Neural-network predictions for known or invented materials (not simulated directly):

When aluminum(100) deposited on trigonal silica(10-11), coincidence cell 2 is calculated with ML-r²SCAN+rVV10 (remark: this method failed a lab check), the work of separation is 1.89 J/m².

We ran ML-r²SCAN+rVV10 on zirconium dihydride (112) deposited on iridium triarsenide (110) (remark: this method failed a lab check) and found that its work of separation is 2.33 J/m².

When selenium dioxide (100) deposited on indium monoselenide (0001) (P63/mmc) is calculated with ML-r²SCAN+rVV10 (remark: this method failed a lab check), the work of separation is 0.15 J/m².

When Pm-3m AuZn(111) on P4/nmm AcOCl(001) is calculated with ML-r²SCAN+rVV10 (remark: this method failed a lab check), the work of separation is 0.50 J/m².

We ran ML-r²SCAN+rVV10 on molybdenum phosphide (10-10) deposited on PtSb(10-10) (remark: this method failed a lab check) and found that its work of separation is 1.31 J/m².

When P63/mmc Zr(10-11) on P-43m Cu3TaSe4(100) is calculated with ML-r²SCAN+rVV10 (remark: this method failed a lab check), the work of separation is 2.19 J/m².

We ran ML-r²SCAN+rVV10 on titanium(0001) deposited on zirconium triselenide (001) (remark: this method failed a lab check) and found that its work of separation is 3.14 J/m².

When TbHg(110) deposited on γ-La(110) is calculated with ML-r²SCAN+rVV10 (remark: this method failed a lab check), the work of separation is 1.87 J/m².

When lanthanum lutetium oxide (001) deposited on HfGeTe4(010) is calculated with ML-r²SCAN+rVV10 (remark: this method failed a lab check), the work of separation is 0.49 J/m².

When Zr3GeO8(101) deposited on tin selenide (100) (Pnma) is calculated with ML-r²SCAN+rVV10 (remark: this method failed a lab check), the work of separation is 0.82 J/m².

When tungsten carbide (10-10) deposited on Cu3Sn(021) is calculated with ML-r²SCAN+rVV10 (remark: this method failed a lab check), the work of separation is 2.64 J/m².

When zirconium disilicide (010) deposited on molybdenum diselenide (0001), coincidence cell 2 is calculated with ML-r²SCAN+rVV10 (remark: this method failed a lab check), the work of separation is 1.16 J/m².